K4Y3ScS8 (P-1), interstitial Sc by ML-hybrid DFT (HSE06) (remark: further charges may be stable) => (0/-) acceptor level below the conduction band 0.0 eV
CuF₆Ru (P-1) by ML-DFT (r2SCAN) => F_vib(200 K) 41 meV/atom